Values estimated by a neural network for real and hypothetical materials (not first-principles results)

[ML-r²SCAN+rVV10] C2/m TaAs2(10-1)/Pnma CaZrO3(100) (remark: this method failed a lab check): work of separation per unit area = 1.00 J m⁻²
[ML-r²SCAN+rVV10] P-3m1 Pr2O3(01-11) on Fm-3m Ar(100), fit 3 (remark: this method failed a lab check): work of separation per unit area = 0.15 J m⁻²
[ML-r²SCAN+rVV10] Fm-3m TaC(100)/Pnma PtGe(011) (remark: this method failed a lab check): work of separation per unit area = 1.52 J m⁻²
[ML-r²SCAN+rVV10] P63/mmc WB2(10-12)/F-43m GaSb(100) (remark: this method failed a lab check): work of separation per unit area = 2.07 J m⁻²
[ML-r²SCAN+rVV10] Pmmn RuB2(100) on P-1 Mg2V2O7(001) (remark: this method failed a lab check): work of separation per unit area = 1.26 J m⁻²
[ML-r²SCAN+rVV10] Imm2 Cu2GeTe3(101) on P42/mnm TiO2(100) (remark: this method failed a lab check): work of separation per unit area = 0.43 J m⁻²
[ML-r²SCAN+rVV10] I4122 CdAs2(100)/Fm-3m Xe(111) (remark: this method failed a lab check): work of separation per unit area = 0.17 J m⁻²
[ML-r²SCAN+rVV10] P4/nmm ZrSiS(001)/Cmcm BaPd(010) (remark: this method failed a lab check): work of separation per unit area = 0.94 J m⁻²
[ML-r²SCAN+rVV10] F-43m AlSb(110)/F-43m ThNiSn(100) (remark: this method failed a lab check): work of separation per unit area = 1.64 J m⁻²
[ML-r²SCAN+rVV10] P63/mmc Ru(0001)/I4/mcm SrS2(100) (remark: this method failed a lab check): work of separation per unit area = 2.21 J m⁻²
[ML-r²SCAN+rVV10] P4/nmm BiOCl(001)/Fm-3m PbTe(100) (remark: this method failed a lab check): work of separation per unit area = 0.28 J m⁻²
[ML-r²SCAN+rVV10] Fm-3m HoS(100)/Pnma MoO3(100) (remark: this method failed a lab check): work of separation per unit area = 2.84 J m⁻²
[ML-r²SCAN+rVV10] Pm-3m Ba3SnO(110)/Fd-3m ScNi2(111) (remark: this method failed a lab check): work of separation per unit area = 1.41 J m⁻²
[ML-r²SCAN+rVV10] Cmc21 MoP2(010)/P63/mmc NiSb(0001) (remark: this method failed a lab check): work of separation per unit area = 2.68 J m⁻²
[ML-r²SCAN+rVV10] Pnma YScO3(100)/Pnma LaAsTe(001) (remark: this method failed a lab check): work of separation per unit area = 1.10 J m⁻²
[ML-r²SCAN+rVV10] R-3m Y2C(10-14)/Pm-3m ScAl3(111), lattice match 3 (remark: this method failed a lab check): work of separation per unit area = 2.02 J m⁻²